GaAs(111)B with a K2O(110) overlayer
functional: ML-r²SCAN+rVV10 with HSE06 band edges
valence offset (film less substrate): -1.0 eV

Cu2HgGeS4(110) with a GaAs(110) overlayer, fit 3
functional: ML-r²SCAN+rVV10 with HSE06 band edges
valence offset (film less substrate): 0.5 eV

CuSbS2(001) with a BeO(0001)A overlayer
functional: ML-r²SCAN+rVV10 with HSE06 band edges
valence offset (film less substrate): -3.1 eV

Sr2In2O5(100) with a MoSe2(0001) overlayer
functional: ML-r²SCAN+rVV10 with HSE06 band edges
valence offset (film less substrate): -0.1 eV

ScAl3C3(0001) with a 6H SiC(0001)B overlayer
functional: ML-r²SCAN+rVV10 with HSE06 band edges
valence offset (film less substrate): -1.3 eV

I-42d CuGaS2(110) on Pmc21 ScAlN2(010) [wurtzite (10-10)], fit 2
functional: ML-r²SCAN+rVV10 with HSE06 band edges
valence offset (film less substrate): 1.0 eV

MgAl2Se4(0001) with a La2O2Se(0001) overlayer
functional: ML-r²SCAN+rVV10 with HSE06 band edges
valence offset (film less substrate): 0.7 eV

SnSe(100) [Pnma] with a SrF2(111) overlayer, fit 2
functional: ML-r²SCAN+rVV10 with HSE06 band edges
valence offset (film less substrate): -5.0 eV

SrBi2O4(100) with an InNbO4(110) overlayer
functional: ML-r²SCAN+rVV10 with HSE06 band edges
valence offset (film less substrate): -1.0 eV

BeSe(110) with a NiSi3P4(102) overlayer
functional: ML-r²SCAN+rVV10 with HSE06 band edges
valence offset (film less substrate): 1.4 eV

6H SiC(10-10) with a Zn2SnO4(100) [spinel (110)] overlayer
functional: ML-r²SCAN+rVV10 with HSE06 band edges
valence offset (film less substrate): -1.4 eV

P31c Ge3N4(10-10) on P4mm BaTiO3(100), fit 4
functional: ML-r²SCAN+rVV10 with HSE06 band edges
valence offset (film less substrate): 1.2 eV

CuScS2(11-20) with an AlF3(11-20) overlayer
functional: ML-r²SCAN+rVV10 with HSE06 band edges
valence offset (film less substrate): -6.7 eV

MgGeAs2(110) with a BaF2(111) overlayer
functional: ML-r²SCAN+rVV10 with HSE06 band edges
valence offset (film less substrate): -5.3 eV

CaMoO4(001) with a SrSe(100) overlayer
functional: ML-r²SCAN+rVV10 with HSE06 band edges
valence offset (film less substrate): 3.3 eV

R-3m Cs2O(0001) on R-3m KLuS2(0001)
functional: ML-r²SCAN+rVV10 with HSE06 band edges
valence offset (film less substrate): 0.9 eV

Pnma GeS(100) on P4/nmm PrSF(001)
functional: ML-r²SCAN+rVV10 with HSE06 band edges
remark: 4f levels left out
valence offset (film less substrate): 1.7 eV

P63/mmc BaNiO3(10-10) on I4/mmm SrO2(001)
functional: ML-r²SCAN+rVV10 with HSE06 band edges
valence offset (film less substrate): -0.2 eV

YOF(0001) with a cubic CdSe(110) overlayer
functional: ML-r²SCAN+rVV10 with HSE06 band edges
valence offset (film less substrate): 1.8 eV

Cu3TaS4(100) with a PtAs2(100) overlayer
functional: ML-r²SCAN+rVV10 with HSE06 band edges
valence offset (film less substrate): 0.7 eV

monoclinic HfZrO4(001) [ferroelectric hafnia (100)] with a BeS(110) overlayer
functional: ML-r²SCAN+rVV10 with HSE06 band edges
valence offset (film less substrate): 2.1 eV

MgO2H2(0001) with a PrOI(001) overlayer
functional: ML-r²SCAN+rVV10 with HSE06 band edges
remark: 4f levels left out
valence offset (film less substrate): -1.2 eV

GaSb(110) with a TiPtGe(110) overlayer
functional: ML-r²SCAN+rVV10 with HSE06 band edges
valence offset (film less substrate): 0.0 eV

ScNiSb(110) with a tetragonal HfO2(001) overlayer
functional: ML-r²SCAN+rVV10 with HSE06 band edges
valence offset (film less substrate): -4.8 eV